This document contains no calculations or measurements, only machine-learned estimates of what each named method would give. Some random noise has been added.

We report the ML-estimated HSE06 neutral-pair binding energy for In at a site normally held by Al as a nearest neighbour of the Mn_Al substitutional defect in wurtzite AlN as about 1.07 eV.
The value we adopt for the ML-estimated HSE06 neutral-pair binding energy of a single Hf interstitial and B at an interstitial site on neighbouring sites in GaP is about 1.9 eV.
For the binding energy (cost of moving the two defects far apart, all species neutral) for Pt at an interstitial site paired with one B atom in an interstitial position at nearest-neighbour distance in Cu2O, the ML-estimated HSE06 value is 2.85 eV.
Question: For the 1NN complex of one Pd atom in an interstitial position with the Cl_i defect in zinc-blende ZnS, what is the association energy (energy released on pairing, with all species neutral) in ML-estimated HSE06? Answer: 2.8 eV.
For substitutional Ga on the Mo site paired with an empty Se lattice site at nearest-neighbour distance in monolayer MoSe2, the pair binding energy (energy of the isolated neutral defects minus that of the neutral pair) at the ML-estimated HSE06 level of theory is about 2.1 eV.
For the binding energy of the 1NN complex of a single Zr atom replacing Hf with Br at a site normally held by O in HfO2 (Pca21) (remark: all defects neutral), ML-estimated HSE06 yields about 1.15 eV.
ML-estimated HSE06 puts the complex binding energy (sum of the two neutral formation energies minus that of the neutral pair) for interstitial Co paired with one Ta atom in an interstitial position at nearest-neighbour distance in θ-Al2O3 at about 2.7 eV.
For N substituting for Se paired with Sr on the W sublattice at nearest-neighbour distance in monolayer WSe2, the binding energy (cost of moving the two defects far apart, all species neutral) expected from ML-estimated HSE06 is 1.2 eV.
With exchange and correlation described by ML-estimated HSE06, the defect binding energy (pair and separate parts all uncharged, positive means bound) for an extra C atom between lattice sites as a nearest neighbour of the Ag_Ce substitutional defect in fluorite CeO2 is 2.8 eV.
What does ML-estimated HSE06 give for the neutral complex binding energy of zinc-blende GaSb containing the C interstitial and F substituting for Sb as nearest neighbours? 2.6 eV.
Within the ML-estimated HSE06 approximation, the defect binding energy (pair and separate parts all uncharged, positive means bound) for the Cl_F substitutional defect and Mo on the Ca sublattice side by side in fluorite CaF2 takes the value about 0.31 eV.
According to ML-estimated HSE06, the pair binding energy for the Fe adatom adjacent to one Ta atom adsorbed on the sheet in monolayer WSe2 (remark: all defects neutral) equals 0.9 eV.
As for the nearest-neighbour pair of one Te atom in place of a host O atom and one Cu atom in an interstitial position in β-Ga2O3, the binding energy (neutral pair relative to its separate neutral parts, positive if bound) with ML-estimated HSE06 comes out at -0.60 eV.
The short answer is that the ML-estimated HSE06 neutral-state binding energy for a pair of adjacent defects in rutile GeO2 comprising a vacant O site and an interstitial Cr atom is about 2.8 eV.
Within the ML-estimated HSE06 approximation, the pair binding strength (energy by which the neutral pair lies below its separate neutral constituents) for the 1NN complex of one Bi atom in place of a host Se atom with one Fe atom in place of a host Zn atom in zinc-blende ZnSe takes the value 3.1 eV.
